| formula | space group | theory | static εr |
|---|---|---|---|
| NO | P-1 | ML-r2SCAN and r2SCAN+rVV10 | 3.76 |
| MgHgGe2P4 | I-4 | ML-r2SCANh | 12.9 |